Estimated by a model fitted to DFT

Q: What does ML-predicted r²SCAN+rVV10 give for HfC(100) on TiW(110) [bcc (110)]?
A: The work of separation per unit area is 3.65 J/m².